| Compound | Space group | Case | Method | Coherence contribution to lattice thermal conductivity in percent |
|---|---|---|---|---|
| CrLa7Ca2S14 | P-1, No. 2 | temp. 300 K | ML-r²SCAN | 15.2 |
| MoMgO4 | Pm-3n, No. 223 | temp. 300 K | ML-r²SCAN | 33.7 |
| Fe2Ti2BC3O12 | P1, No. 1 | temp. 300 K | ML-r²SCAN+U | 7.6 |
| AgLiTmF5 | P21/c | at 300 K | ML-r²SCAN | 26.6 |
| RbCrP2SeS6 | C2 | at 300 K | ML-r²SCAN+rVV10 | 16.1 |
| Sn3Zn5Sr2K10O15 | P21/c, No. 14 | temp. 300 K | ML-r²SCAN | 33.5 |
| FeAlCe3S7 | P63, No. 173 | temp. 300 K | ML-r²SCAN | 32.3 |
| FeMo3S4 | P-1 | at 300 K | ML-r²SCAN | 16.3 |